Estimates, from a fitted model

# ML-estimated highest phonon frequency [wavenumbers]; ML-estimated Debye θ [K]; ML-estimated formation enthalpy [eV/atom]
ZnS0.75Mo0.25O4 | 1247 390 -1.72
C6KMnN6Na2 (No. 14) | 2104 250 -0.18
BH6KNa2 | 2185 390 -0.33
Ge3Na6O12SnZn | 835 380 -2.02
Yb2ZnSe4 | 222 200 -1.61
Co3Te2 | 270 240 -0.14
Br18CaCu3V2 | 350 130 -0.84
ErNbO4 | 816 430 -3.46
LiO4SbZn | 738 480 -1.90
Cd2S25 | 528 190 -0.10
Zr1.0104Hf0.0097Si0.4854Ge0.4854P0.0073O4 | 937 640 -3.22